Surrogate-model predictions

- β-Ga2O3 (C2/m), interstitial Co next to interstitial H: estimated DFT-HSE06 binding energy for Fermi energy at the conduction band edge (positive means attraction) -0.01 eV
- C (Fd-3m), Be on C's site next to interstitial Co: ML-DFT-HSE06 (remark: shallow levels aren't counted) ε(0/-1) − E<sub>v</sub> 1.6 eV
- monoclinic HfO2 (P21/c), Te on O's site next to a vacancy of Hf: surrogate DFT-HSE06 binding energy for neutral pair from neutral constituents (positive means attraction) 6.75 eV
- α-gallium(III) nitride, complex formed by an O interstitial defect and Mn substituting for Ga (O<sub>i</sub>–Mn<sub>Ga</sub>): ML-DFT-HSE06 (remark: shallow levels aren't counted) ε(-1/-2) − E<sub>v</sub> 2.84 eV
- boron nitride (F-43m, no. 216), complex formed by Fe substituting for B and Be substituting for B (Fe<sub>B</sub>–Be<sub>B</sub>): surrogate DFT-HSE06 binding energy for neutral pair from neutral constituents (positive means attraction) 1.66 eV
- α-quartz germanium oxide, S hopping between interstitial positions, doubly negative: surrogate DFT-HSE06 migration barrier 0.51 eV
- m-zirconium oxide, complex formed by a Li interstitial defect and Ga substituting for Zr (Li<sub>i</sub>–Ga<sub>Zr</sub>): surrogate DFT-HSE06 binding energy for (Ga<sub>Zr</sub>–Li<sub>i</sub>)<sup>+1</sup> from Ga<sub>Zr</sub><sup>0</sup> + Li<sub>i</sub><sup>+1</sup> (positive means attraction) 0.62 eV
- Au (Fm-3m), Cu migration by the vacancy mechanism, fcc, on Au's site, paired with a vacancy of Au: ML-estimated DFT-r2SCAN migration barrier 0.52 eV
- wurtzite zinc(II) oxide (P6<sub>3</sub>mc, no. 186), complex formed by a Cu interstitial defect and Ca substituting for Zn (Cu<sub>i</sub>–Ca<sub>Zn</sub>): surrogate DFT-HSE06 binding energy for (Ca<sub>Zn</sub>–Cu<sub>i</sub>)<sup>+1</sup> from Ca<sub>Zn</sub><sup>0</sup> + Cu<sub>i</sub><sup>+1</sup> (positive means attraction) 0.17 eV
- diamond-cubic germanium (Fd-3m, no. 227), complex formed by a Mn interstitial defect and an As substitutional (Mn<sub>i</sub>–As<sub>Ge</sub>): estimated DFT-HSE06 binding energy for (As<sub>Ge</sub>–Mn<sub>i</sub>)<sup>+1</sup> from As<sub>Ge</sub><sup>+1</sup> + Mn<sub>i</sub><sup>0</sup> (positive means attraction) 0.14 eV
- θ-Al2O3 (C2/m), Sn on Al's site next to interstitial Al: surrogate DFT-HSE06 binding energy for (Sn<sub>Al</sub>–Al<sub>i</sub>)<sup>+4</sup> from Sn<sub>Al</sub><sup>+1</sup> + Al<sub>i</sub><sup>+3</sup> (positive means attraction) -1.53 eV
- zinc-blende aluminium arsenide (F-43m, no. 216), complex formed by Te substituting for As and Hf substituting for Al (Te<sub>As</sub>–Hf<sub>Al</sub>): ML-DFT-HSE06 binding energy for (Hf<sub>Al</sub>–Te<sub>As</sub>)<sup>0</sup> from Hf<sub>Al</sub><sup>0</sup> + Te<sub>As</sub><sup>+1</sup> + e⁻ (positive means attraction) 0.36 eV
- wurtzite aluminium nitride, complex formed by Si substituting for Al and As substituting for Al (Si<sub>Al</sub>–As<sub>Al</sub>): ML-predicted DFT-HSE06 (remark: shallow levels aren't counted) ε(-1/-2) − E<sub>v</sub> 5.55 eV
- ordered Hf<sub>0.5</sub>Zr<sub>0.5</sub>O<sub>2</sub> (Pc, no. 7), complex formed by Ta substituting for Zr and In substituting for Hf (Ta<sub>Zr</sub>–In<sub>Hf</sub>), alloy in an ordered configuration: surrogate DFT-HSE06 binding energy for neutral pair from neutral constituents (positive means attraction) 4.32 eV
- Si2N2O (Cmc21), Cl on N's site next to F on O's site: ML-predicted DFT-HSE06 (remark: shallow levels aren't counted) ε(+3/+1) − E<sub>v</sub> 2.27 eV
- zinc-blende GaAs (F-43m), N on As's site next to interstitial C: ML-DFT-HSE06 binding energy for (N<sub>As</sub>–C<sub>i</sub>)<sup>+1</sup> from N<sub>As</sub><sup>0</sup> + C<sub>i</sub><sup>+1</sup> (positive means attraction) 1.24 eV
- bulk 2H-tungsten disulphide, Ga hopping between interstitial positions, singly positive: estimated DFT-r2SCAN migration barrier 1.39 eV
- rock-salt magnesia, Re–vacancy pair moving on the Mg sublattice, doubly negative: ML-predicted DFT-r2SCAN migration barrier 2.73 eV
- bixbyite indium sesquioxide (Ia-3, no. 206), complex formed by Ti substituting for In and Mo substituting for In (Ti<sub>In</sub>–Mo<sub>In</sub>): ML-DFT-HSE06 (remark: shallow levels aren't counted) E<sub>c</sub> − ε(+4/+3) 1.2 eV
- alpha-quartz SiO2 (P3221), S on O's site next to interstitial F: ML-predicted DFT-HSE06 (remark: shallow levels aren't counted) ε(+1/0) − E<sub>v</sub> 2.8 eV
- zirconium orthosilicate (I4<sub>1</sub>/amd, no. 141), complex formed by Li substituting for Zr and In substituting for Zr (Li<sub>Zr</sub>–In<sub>Zr</sub>): estimated DFT-HSE06 (remark: shallow levels aren't counted) ε(-1/-2) − E<sub>v</sub> 1.3 eV
- c-elemental silicon, complex formed by a K interstitial defect and a Ge substitutional (K<sub>i</sub>–Ge<sub>Si</sub>): ML-predicted DFT-HSE06 binding energy for (Ge<sub>Si</sub>–K<sub>i</sub>)<sup>+1</sup> from Ge<sub>Si</sub><sup>0</sup> + K<sub>i</sub><sup>+1</sup> (positive means attraction) 0.05 eV
- 4H-carborundum (P6<sub>3</sub>mc, no. 186), complex formed by a C vacancy defect and Te substituting for Si (Vac<sub>C</sub>–Te<sub>Si</sub>): ML-DFT-HSE06 (remark: shallow levels aren't counted) E<sub>c</sub> − ε(+2/+1) 1.9 eV
- CuAu-I ordered In<sub>0.5</sub>Ga<sub>0.5</sub>As (P-4m2, no. 115), complex formed by K substituting for Ga and Ca substituting for Ga (K<sub>Ga</sub>–Ca<sub>Ga</sub>), alloy in an ordered configuration: estimated DFT-HSE06 (remark: shallow levels aren't counted) ε(0/-1) − E<sub>v</sub> 0.19 eV
- C-type yttrium(III) oxide, complex formed by Mo substituting for Y and As substituting for O (Mo<sub>Y</sub>–As<sub>O</sub>): ML-estimated DFT-HSE06 (remark: shallow levels aren't counted) ε(+1/0) − E<sub>v</sub> 2.91 eV
- beta-trisilicon tetranitride (P6<sub>3</sub>/m, no. 176), complex formed by Zr substituting for Si and Ti substituting for Si (Zr<sub>Si</sub>–Ti<sub>Si</sub>): ML-predicted DFT-HSE06 (remark: shallow levels aren't counted) ε(-2/-3) − E<sub>v</sub> 5.52 eV
- zinc-blende Si<sub>0.5</sub>Ge<sub>0.5</sub> (F-43m, no. 216), complex formed by P substituting for Si and Mg substituting for Si (P<sub>Si</sub>–Mg<sub>Si</sub>), alloy in an ordered configuration: ML-predicted DFT-HSE06 (remark: shallow levels aren't counted) ε(0/-1) − E<sub>v</sub> 0.1 eV
- sphalerite zinc(II) selenide, complex formed by Zr substituting for Zn and Cl substituting for Se (Zr<sub>Zn</sub>–Cl<sub>Se</sub>): ML-predicted DFT-HSE06 binding energy for neutral pair from neutral constituents (positive means attraction) 0.43 eV
- rutile titania, complex formed by a F interstitial defect and La substituting for Ti (F<sub>i</sub>–La<sub>Ti</sub>): ML-predicted DFT-HSE06 (remark: shallow levels aren't counted) E<sub>c</sub> − ε(0/-2) 2.46 eV
- zinc-blende gallium(III) phosphide (F-43m, no. 216), complex formed by Lu substituting for Ga and As substituting for Ga (Lu<sub>Ga</sub>–As<sub>Ga</sub>): surrogate DFT-HSE06 binding energy for neutral pair from neutral constituents (positive means attraction) 0.25 eV
- hexagonal La2O3 (P-3m1), C on La's site next to C on La's site: ML-DFT-HSE06 (remark: shallow levels aren't counted) E<sub>c</sub> − ε(+4/+3) 4.7 eV
- tetragonal stannous oxide, Mn hopping between interstitial positions, doubly positive: ML-estimated DFT-HSE06 migration barrier 0.64 eV